Calculated results with some random noise added

α-quartz SiO2, H atom at an interstitial site beside a H atom at an interstitial site | approximate HSE06 (remark: H_i–H_i(+2) is lower with its parts further apart) | thermodynamic +2/0 level above the valence band 3.37 eV